Machine-learning estimates for possibly hypothetical materials

Calculations on C$_{10}$F$_{14}$NNa [P$\bar{1}$] with ML-r2SCAN+rVV10 yield a hole mass of 10.4 m_e.
With ML-r2SCAN+rVV10, we obtain for LuMn$_{2}$ [Cmcm] a shear modulus of 52 GPa.
Calculations on non-crystalline Ge$_{21}$Sb$_{14}$Se$_{53}$Si$_{12}$ with an ML model of a learned potential yield a density of 4.32 g/cm³.
Calculations on ZrO2-ended cubic perovskite-type BaZrO$_{3}$(001) covered by Ir(001) with ML-r2SCAN+rVV10 with HSE06 band edges yield an electron barrier of 2.20 eV.
With ML-HSE06+D3, we obtain for MgCd4Te5 [R3m] a predicted band gap of 1.80 eV.
With ML-r2SCAN+rVV10 with HSE06 band edges, we obtain for NaCl-type GdSb(100)/orthorhombic In$_{4}$Se$_{3}$(100) (remark: this method failed a lab check; 4f levels left out) an electron barrier of 0.17 eV.
With ML-hybrid DFT (HSE06), we obtain for the (11-20) surface of Sr4GeO6 [R-3c] (from the bulk band edges) an ionization energy of 4.49 eV.
Calculations on the (112) surface of Hf2Ti2Pd [I4/mmm] with ML-DFT (r2SCAN) yield a work function of 3.83 eV.